MnLuKSe₃ (Cmcm, orthorhombic) by ML-r²SCAN+rVV10 → separation of the two highest valence bands in the VBM spin channel 0.003 eV
CeTlBr₆ (C2/m, monoclinic) by ML-r²SCAN+rVV10 → separation of the two highest valence bands in the VBM spin channel 0.153 eV
K3EuBr6 (R3) by ML-r²SCAN+rVV10 → separation of the two highest valence bands in the VBM spin channel 0.002 eV
Mn₃WAs₆O₂₄ (R3, rhombohedral) by ML-r²SCAN+U → separation of the two highest valence bands in the VBM spin channel 0.000 eV
MoMg₄Br₆F (F4̄3m, cubic) by ML-r²SCAN+U+rVV10 → separation of the two highest valence bands in the VBM spin channel 0.046 eV
MoGd₂Sr₃O₉ (P3̄m1, trigonal) by ML-DFT (r2SCAN) → separation of the two highest valence bands in the VBM spin channel 0.030 eV
OsTi₁₅K₁₆S₄₀ (P1, triclinic) by ML-DFT (r2SCAN) → separation of the two highest valence bands in the VBM spin channel 0.161 eV
Li4Mn3Tl2Fe3O16 (Pm) by ML-r²SCAN+U → separation of the two highest valence bands in the VBM spin channel 0.112 eV
V5Se4(CSe3)2 (P21212) by ML-r²SCAN+U → separation of the two highest valence bands in the VBM spin channel 0.008 eV
Cu3CeO4 (Cmmm) by ML-r²SCAN+U → separation of the two highest valence bands in the VBM spin channel 0.030 eV
NiSr₂F₆ (Pba2, orthorhombic) by ML-DFT (r2SCAN) → separation of the two highest valence bands in the VBM spin channel 0.001 eV
NpLa₃Ba₂N₆ (C2/m, monoclinic) by ML-DFT (r2SCAN) → separation of the two highest valence bands in the VBM spin channel 0.199 eV